crystal & symmetry & method & E$_f$ [eV per atom] \\
\hline
Mn$_4$Hf$_3$LaS$_9$ & Pm$\bar{3}$n & ML-DFT (r2SCAN) & -1.40 \\
BiCr$_4$SbC$_2$ & Cmc2$_1$ & ML-DFT-LDA & 0.05 \\
Sr3Mg7Ag2 & P2/m & ML-DFT (r2SCAN) & -0.11 \\
Ac$_2$La$_2$SrO$_7$ & Cmcm & ML-hybrid DFT (HSE06) & -3.28 \\
BaLiSbSeS2 & P21212 & ML-r2SCAN+rVV10 & -1.34 \\
Y$_4$Th$_3$CaN$_8$ & I4/mmm & ML-DFT (r2SCAN) & -1.82 \\
Mo$_2$Nb$_3$C & Cmcm & ML-DFT (r2SCAN) & -0.25 \\
Ti$_8$O$_3$N$_6$ & R$\bar{3}$m & ML-DFT (r2SCAN) & -2.29 \\
Hf$_9$C$_6$P$_4$ & P$\bar{3}$m1 & ML-DFT (PBEsol) & -1.03 \\
TcK$_2$I$_2$Cl$_4$ & C2/m & ML-r2SCAN+rVV10 & -1.42 \\
Sr2CuAs2 & C2/m & ML-r2SCAN+rVV10 & -1.03 \\
HfGe$_2$O$_6$ & P$\bar{1}$ & ML-DFT (r2SCAN) & -2.43 \\
Re$_8$CuTe$_8$Se$_8$Br$_{31}$ & P1 & ML-HSE06+D3 & -0.39 \\
Nd$_2$Zr$_3$TaO$_2$ & I4mm & ML-DFT (r2SCAN) & -1.45 \\
Sr14La14Sc2AlCu & P4/mmm & ML-DFT (r2SCAN) & 0.05 \\
LaNi15Sn4 & P4/mmm & ML-DFT (r2SCAN) & -0.14 \\